At the ML-DFT-r2SCAN level, the (100) surface of ZrNiAs2 [P4/nmm] shows a specific surface energy of 1.33 J/m2. At the ML-DFT-r2SCAN level, Cu7Fe19CrV6Ti7(11-20) surface [P3m1, #156] shows a vacuum work function of 4.50 eV.